Machine-learning estimates, not calculations

{"compound": "monoclinic ZrO2", "system": "C replacing a Zr atom next to a Ge_Zr substitution", "method": "ML-HSE06", "binding energy for all-neutral constituents [eV]": 0.79}
{"compound": "Si", "system": "vanadium interstitial next to a F interstitial", "method": "ML-HSE06", "pairing energy (isolated defects minus complex) for (F_i-vanadium_i)•• formed from F_i• + vanadium_i• [eV]": 0.42}
{"compound": "monoclinic HfO2", "system": "nearest-neighbour pair of one Lu atom in place of a host Hf atom and one Na atom in an interstitial position", "method": "ML-HSE06", "binding energy of the -2 complex [eV]": 0.03}
{"compound": "cubic Y2O3", "system": "substitutional La on the Y site directly beside a single F atom replacing O", "method": "surrogate HSE06", "charge-neutral pair binding energy [eV]": 0.13}
{"compound": "diamond", "system": "P on C's site next to interstitial O", "method": "ML-HSE06", "binding energy, neutral complex from neutral partners [eV]": 0.85}
{"compound": "zinc-blende InP", "system": "Hf_In-V_P pair", "method": "ML-HSE06", "binding energy for Hf_In(+1) + v_P(-1) → Hf_In–v_P(0) [eV]": 0.44}
{"compound": "4H-SiC", "space_group": "P63mc", "system": "Ti on Si's site next to interstitial C", "method": "ML-predicted HSE06", "pair binding energy (Ti_Si(0) + C_i(-2) → Ti_Si–C_i(-2)) [eV]": 1.52}
{"compound": "fluorite CaF2", "system": "Cu_Ca-V_F complex", "method": "surrogate HSE06", "equilibrium binding energy at the conduction band's bottom [eV]": 0.47}
{"compound": "Si2N2O", "space_group": "Cmc21", "system": "Ge on Si's site next to Hf on Si's site", "method": "ML-estimated HSE06", "binding energy (positive if they attract) (between neutral defects) [eV]": 0.06}
{"compound": "α-quartz SiO2", "system": "F on O's site next to Sc on Si's site", "method": "ML-predicted HSE06", "binding energy (positive if they attract) (Fermi level at mid-gap) [eV]": 2.47}
{"compound": "beta-Si3N4", "space_group": "P63/m", "system": "nearest-neighbour configuration of substitutional N on the Si site and a single Ga atom replacing Si", "method": "surrogate HSE06", "binding energy (positive if they attract) (Fermi level at the conduction band's bottom) [eV]": -1.97}
{"compound": "zinc-blende GaAs", "system": "magnesium substituting for gallium beside aluminum at a gallium site", "method": "ML-HSE06", "binding energy (positive if they attract) (Al_Ga(0) + Mg_Ga(-1) → Al_Ga–Mg_Ga(-1)) [eV]": -0.01}
{"compound": "h-BN", "space_group": "P63/mmc", "system": "nearest-neighbor pair of an extra, interstitial Li atom and an Ag atom occupying a B site", "method": "ML-predicted HSE06", "fixed-charge binding energy (q = +1) [eV]": 1.45}
{"compound": "2H-MoS2", "space_group": "P63/mmc", "system": "vacant Mo site directly beside Sc on the Mo sublattice", "method": "ML-HSE06", "energy released by the reaction Sc_Mo(-1) + v_Mo(0) → Sc_Mo–v_Mo(-1) [eV]": 1.1}
{"compound": "Hf0.5Zr0.5O2 in hafnia's polar orthorhombic form, with Hf and Zr in alternate (001) planes", "system": "F interstitial directly beside Fe substituting for Zr", "method": "surrogate HSE06", "binding energy of the -2 complex [eV]": 0.03}
{"compound": "α-Al2O3", "system": "Sr at a site normally held by Al next to the Ga_Al substitutional defect", "method": "estimated HSE06", "binding energy, neutral complex from neutral partners [eV]": 0.15}
{"compound": "zinc-blende GaSb", "space_group": "F-43m", "system": "C_Sb-Fe_i complex", "method": "ML-estimated HSE06", "complex binding energy, C_Sb(-1) + Fe_i(+1) → C_Sb–Fe_i(0) [eV]": 0.4}
{"compound": "MgO", "space_group": "Fm-3m", "system": "interstitial Be beside Y at a Mg site", "method": "estimated HSE06", "complex binding energy, Y_Mg(+1) + Be_i(+2) → Y_Mg–Be_i(+3) [eV]": -0.96}